Neural-network predictions for possibly hypothetical materials (not calculations):

A (011̄2)-oriented surface of LiGeF₃ (R3̄, no. 148) (from the bulk band edges) was studied in ML-r2SCAN, where its ionisation energy equals 6.39 eV. Within ML-r2SCAN+rVV10, Nb(110) on top of O-terminated PtCoO₂(0001) (remark: this method failed a lab check) is found to have a work of separation (WoS) of 5.11 J/m².